Within ML-r²SCAN+rVV10, the (110) face of Ca2Nb5O9 (P4/mmm, tetragonal) is found to have a surface energy of 1.5 J/m2.

Within an ML model of a dielectric-dependent hybrid + SOC, the NaTaO3/LaAl0.5Y0.5O3 interface, coherently strained to (001)-oriented K0.5Ag0.5NbO3 (remark: this method failed a lab check) is found to have a hole barrier from the first layer into the second of 0.0 eV.

Within ML-r2SCAN, LuRh4B4 (Pm) is found to have a formation energy of -0.6 eV/atom.

AlP/Zn0.875Mg0.125S0.1875Se0.8125 on GaP(001) was studied in ML-HSE06 + SOC (remark: this method failed a lab check), where its electron barrier from the first layer into the second equals 0.4 eV.

amorphous SiO2/HfO2 with an oxide layer of Gd, at 3.6×10¹⁴ cations/cm² was studied in ML-r2SCAN (remark: a learned potential made the glass; this method failed a lab check; the HfO2 is largely crystalline), where its threshold shift equals -0.45 V.

Cs2KAl6Si3As3 (P-1, triclinic) (temperature: 300) was studied in ML-r²SCAN+rVV10, where its mean lattice thermal conductivity with one isotope of each element at 300 K by the Boltzmann equation in r2SCAN equals 2.3 W/(m K).

Within ML-HSE06, the (110) face of ordered Hg0.5Zn0.5S (I-42d, tetragonal) (from the bulk band edges) is found to have an ionization potential of 6.4 eV.

Mn2PO6 (P-31m, trigonal) was studied in ML-HSE06, where its electronic permittivity equals 7.9.

Within ML-r²SCANh, Li2Tb2Si2Te4Se3 (I4/m) (remark: 4f levels left out) is found to have an estimated band gap of 2.0 eV.

Within an ML model of a learned potential, melt-quenched amorphous SiAsTeSe (atomic ratio Si:As:Te:Se = 15:33:49:3) is found to have a density of 4.7 g/cm³.

Within ML-r2SCAN, the Al3Si/a-ZrO2 interface (remark: a learned potential made the glass; this method failed a lab check) is found to have an effective work function of 3.7 eV.

A Cl vacancy in Cs5RbCl6 (C2/m, monoclinic) (optimal growth conditions for forming the defect) was studied in ML-r²SCAN+rVV10 with HSE06 band edges (remark: further charges may be stable), where its formation energy with Fermi level in mid gap equals -0.7 eV.